Estimates, from a fitted model

# ML-estimated average atomic volume [Å³]; ML-estimated Young's modulus [gigapascals]; ML-estimated polycrystalline bulk modulus [gigapascals]; ML-estimated fusion temperature [kelvins]
BeRb2SiO4, 14.2 100 74 1600
BiTe2, 34 44 34.0 840
NaGe2H3O6, 11.2 58 43.3 810
NaZnP3Se0.2O8.8, 12.8 75 52 1000
MoK3C3N3O4, 17.0 31 23.8 750
Tb4Ge2S3O7, 15.2 140 115 1800
Bi5S3, 28 47 45.3 900
Be2TiSr3Ge2Sb6O20, 15.0 80 63 1300
CsDy2AgSe4, 28 60 46.4 1500
Bi5Ag2Cs3S10, 28 45 37.0 1100
C4F9Br2Ge, 17.0 11 8.0 300
CaV2 (space group P63/mmc), 19.6 65 75 1300
AgNb2C, 14.9 150 171 1900
Ho3CoGaSe7, 23 76 62 1500
Fe5Tm3O12 (space group Ia-3d), 11.6 190 163 1900
NdBa3HO4 (space group Pnma), 18.6 90 71 1800
ScK3S4, 28 28 25.0 1100
Si9H7FO2S, 15.8 37 21.6 640
CaNi3O3, 11.1 160 140 1600
SnCo2Y, 16.9 140 115 1600
Ag2AlSeO4F3, 12.9 58 62 800
Nb0.7Dy0.3AlRu2, 15.2 260 220 2000
Fe4Br6O, 24 30 22.9 820
AsH15C22Cl2O6, 11.2 16 12.1 530